Surrogate-model predictions

Formula, Functional, Remark, Work per unit area to separate the interface into two free surfaces [J/m²]
film of LiTl (111) on SrPd5 (0001), ML-r2SCAN+rVV10, -, 2.9
film of Cu (111) on AlF3 (01-12), ML-r2SCAN+rVV10, this method failed a lab check: work of separation, 0.4
film of FePt (101) on LiF (100), ML-r2SCAN+rVV10, this method failed a lab check: work of separation, 0.5
film of Ti2GaC (0001) on RbTmS2 (0001), ML-r2SCAN+rVV10, this method failed a lab check: work of separation, 0.4
film of CdGeAs2 (100) on SiSe2 (010), ML-r2SCAN+rVV10, -, 0.3
film of Ti5Te4 (100) on CuCl (110), ML-r2SCAN+rVV10, this method failed a lab check: work of separation, 0.5
film of Bi2OS2 (001) on Ba2TiO4 (001), ML-r2SCAN+rVV10, -, 0.5
film of Au (100) on HfIr3 (100), ML-r2SCAN+rVV10, -, 4.1